{"formula": "junction between In0.0625Al0.3125Ga0.625As0.25P0.75 and InGaP (In content 50%), strained to InP (001)", "xc": "ML-HSE06+SOC", "estimated bandgap of In0.0625Al0.3125Ga0.625As0.25P0.75 [eV]": 1.18}
{"formula": "junction between SiGe (Ge content 18.75%) and SiSn (Sn content 3.125%), strained to Si0.75Ge0.25 (110)", "xc": "ML-HSE06+SOC", "estimated bandgap of Si0.8125Ge0.1875 [eV]": 1.05}
{"formula": "GaAs0.125P0.875/Zn0.875Mg0.125S0.125Se0.875 on GaP(001)", "xc": "ML-HSE06+SOC", "estimated bandgap of GaAs0.125P0.875 [eV]": 2.13}
{"formula": "junction between InAlN (In content 31.25%) and AlGaN (Al content 18.75%), strained to GaN (0001)", "xc": "ML-HSE06+SOC", "estimated bandgap of In0.3125Al0.6875N [eV]": 2.93}
{"formula": "junction between SiSn (Sn content 12.5%) and SiGe (Ge content 28.125%), strained to GaSb (001)", "xc": "ML-HSE06+SOC", "estimated bandgap of Si0.875Sn0.125 [eV]": 0.192}
{"formula": "junction between aluminum phosphide and Hg0.375Cd0.625S0.6875Te0.3125, strained to GaAs (001)", "xc": "ML-HSE06+SOC", "estimated bandgap of AlP [eV]": 1.92}
{"formula": "In0.1875Ga0.8125As0.6875P0.3125/MgS on ZnTe(001)", "xc": "ML-HSE06+SOC", "estimated bandgap of In0.1875Ga0.8125As0.6875P0.3125 [eV]": 0.435}
{"formula": "junction between GaAsSb (Sb content 87.5%) and In0.6875Al0.3125As0.75Sb0.25, strained to InAs0.9375Sb0.0625 (001)", "xc": "ML-HSE06+SOC", "estimated bandgap of GaAs0.125Sb0.875 [eV]": 0.419}
{"formula": "junction between In0.5625Al0.125Ga0.3125P and InAsP (P content 75%), strained to InP (001)", "xc": "ML-HSE06+SOC", "estimated bandgap of In0.5625Al0.125Ga0.3125P [eV]": 1.52}
{"formula": "In0.125Al0.875As/Ge on GaAs0.125P0.875(001)", "xc": "ML-HSE06+SOC", "estimated bandgap of In0.125Al0.875As [eV]": 1.50}
{"formula": "junction between In0.125Al0.4375Ga0.4375As and AlGaAs (Al content 62.5%), strained to AlAs0.9375Sb0.0625 (001)", "xc": "ML-HSE06+SOC", "estimated bandgap of In0.125Al0.4375Ga0.4375As [eV]": 1.73}
{"formula": "junction between In0.6875Ga0.3125As0.5625P0.4375 and AlAsSb (Sb content 43.75%), strained to InAs (001)", "xc": "ML-HSE06+SOC", "estimated bandgap of In0.6875Ga0.3125As0.5625P0.4375 [eV]": 0.482}
{"formula": "junction between In0.3125Ga0.6875As0.8125Sb0.1875 and Al0.5625Ga0.4375P0.375Sb0.625, strained to InP (001)", "xc": "ML-HSE06+SOC", "estimated bandgap of In0.3125Ga0.6875As0.8125Sb0.1875 [eV]": 0.507}
{"formula": "junction between SiSn (Sn content 3.125%) and SiGe (Ge content 50%), strained to In0.3125Ga0.6875P (110)", "xc": "ML-HSE06+SOC", "estimated bandgap of Si0.96875Sn0.03125 [eV]": 1.04}
{"formula": "junction between In0.375Al0.4375Ga0.1875Sb and AlAsSb (Sb content 18.75%), strained to InAs (001)", "xc": "ML-HSE06+SOC", "estimated bandgap of In0.375Al0.4375Ga0.1875Sb [eV]": 0.92}
{"formula": "junction between In0.5Al0.1875Ga0.3125As and Hg0.3125Cd0.0625Mg0.625S0.3125Se0.6875, strained to Al0.0625Ga0.9375Sb (001)", "xc": "ML-HSE06+SOC", "estimated bandgap of In0.5Al0.1875Ga0.3125As [eV]": 0.487}
{"formula": "junction between germanium and SiGe (Ge content 12.5%), strained to Ge0.9Sn0.1 (001)", "xc": "ML-HSE06+SOC", "estimated bandgap of Ge [eV]": 0.479}
{"formula": "junction between Al0.1875Ga0.8125As0.75P0.25 and AlAsSb (Sb content 43.75%), strained to InP (001)", "xc": "ML-HSE06+SOC", "estimated bandgap of Al0.1875Ga0.8125As0.75P0.25 [eV]": 0.98}
{"formula": "junction between indium phosphide and In0.25Al0.75As0.3125Sb0.6875, strained to InAs0.25P0.75 (110)", "xc": "ML-HSE06+SOC", "estimated bandgap of InP [eV]": 1.28}
{"formula": "junction between InGaAs (In content 12.5%) and Al0.375Ga0.625As0.5625Sb0.4375, strained to GaAs (001)", "xc": "ML-HSE06+SOC", "estimated bandgap of In0.125Ga0.875As [eV]": 1.08}
{"formula": "junction between InAlP (In content 18.75%) and GaAsP (P content 81.25%), strained to GaAs (001)", "xc": "ML-HSE06+SOC", "estimated bandgap of In0.1875Al0.8125P [eV]": 2.01}
{"formula": "junction between InGaSb (In content 6.25%) and AlGaAs (Al content 81.25%), strained to GaSb (110)", "xc": "ML-HSE06+SOC", "estimated bandgap of In0.0625Ga0.9375Sb [eV]": 0.504}
{"formula": "In0.25Ga0.75N/ZnO on Al0.5625Ga0.4375N(0001)", "xc": "ML-HSE06+SOC", "estimated bandgap of In0.25Ga0.75N [eV]": 2.16}
{"formula": "Si0.59375Ge0.40625/Al0.1875Ga0.8125As0.3125P0.6875 on Si(001)", "xc": "ML-HSE06+SOC", "estimated bandgap of Si0.59375Ge0.40625 [eV]": 0.88}
{"formula": "junction between In0.3125Al0.6875As0.875Sb0.125 and InAlAs (In content 75%), strained to AlP0.3125Sb0.6875 (001)", "xc": "ML-HSE06+SOC", "estimated bandgap of In0.3125Al0.6875As0.875Sb0.125 [eV]": 1.44}
{"formula": "In0.4375Ga0.5625As/Al0.1875Ga0.8125P0.875Sb0.125 on Al0.375Ga0.625P(001)", "xc": "ML-HSE06+SOC", "estimated bandgap of In0.4375Ga0.5625As [eV]": 0.76}
{"formula": "junction between ZnCdSe (Zn content 18.75%) and GaAsSb (Sb content 93.75%), strained to InP (001)", "xc": "ML-HSE06+SOC", "estimated bandgap of Zn0.1875Cd0.8125Se [eV]": 1.45}
{"formula": "junction between InAsP (P content 50%) and Hg0.1875Mg0.8125S0.0625Se0.9375, strained to InP (001)", "xc": "ML-HSE06+SOC", "estimated bandgap of InAs0.5P0.5 [eV]": 0.83}
{"formula": "junction between InAsP (P content 25%) and In0.125Ga0.875As0.625Sb0.375, strained to InP (001)", "xc": "ML-HSE06+SOC", "estimated bandgap of InAs0.75P0.25 [eV]": 0.57}
{"formula": "junction between MgSSe (Se content 18.75%) and In0.5625Al0.1875Ga0.25P, strained to GaAs (001)", "xc": "ML-HSE06+SOC", "estimated bandgap of MgS0.8125Se0.1875 [eV]": 4.07}
{"formula": "junction between indium phosphide and GaAsSb (Sb content 68.75%), strained to InP (001)", "xc": "ML-HSE06+SOC", "estimated bandgap of InP [eV]": 1.38}
{"formula": "junction between In0.1875Al0.125Ga0.6875As and InAsP (P content 31.25%), strained to InP (001)", "xc": "ML-HSE06+SOC", "estimated bandgap of In0.1875Al0.125Ga0.6875As [eV]": 0.81}